Estimated by a model fitted to DFT

PaN(100) on top of YCu5(0001) by ML-r2SCAN+rVV10 => separation work 2.17 J/m2
bcc W(111) on top of Ba4As2O(101) by ML-r2SCAN+rVV10 (remark: this method failed a lab check: work of separation) => separation work 1.39 J/m2
LaRh2(111) on top of Fe4N(111) by ML-r2SCAN+rVV10 => separation work 3.12 J/m2
Fe(110) on top of Au(110) by ML-r2SCAN+rVV10 => separation work 3.46 J/m2
Ta5Si3(101) on top of YH2(110) by ML-r2SCAN+rVV10 => separation work 2.65 J/m2
film of Pt(001) on Bi2O3(010) by ML-r2SCAN+rVV10 (remark: this method failed a lab check: a work of adhesion's change between two substrates) => ideal work of separation (W_sep) 1.18 J/m2
Bi2Ir2O7(110) on top of Y2Ti2O7(110) by ML-r2SCAN+rVV10 (remark: this method failed a lab check: work of separation) => separation work 2.29 J/m2
I4/mcm V5Si3(110) on I4/mcm Mo5Si3(100) by ML-r2SCAN+rVV10 => separation work 4.87 J/m2
Pm-3m YZn(111) on P-6m2 LiPd(10-10) by ML-r2SCAN+rVV10 => separation work 3.08 J/m2
P6222 NbSi2(0001) on Im-3m Ta(110) by ML-r2SCAN+rVV10 => separation work 5.05 J/m2
P-6m2 MoC(10-10) on Fm-3m LiF(100) by ML-r2SCAN+rVV10 (remark: this method failed a lab check: work of separation) => separation work 0.43 J/m2
Cu2CdGeS4(110) on top of Ba3P14(010) by ML-r2SCAN+rVV10 => separation work 0.6 J/m2
NbGe2(10-10) on top of NiMnSb(110) by ML-r2SCAN+rVV10 => separation work 2.35 J/m2
InF3(0001) on top of In6S7(001) by ML-r2SCAN+rVV10 => separation work 0.41 J/m2
Ta(111) on top of Fe3Al(110) by ML-r2SCAN+rVV10 => separation work 4.17 J/m2
P-421c Pd4S(001) on I4/mmm NbGa3(112) by ML-r2SCAN+rVV10 => separation work 3.7 J/m2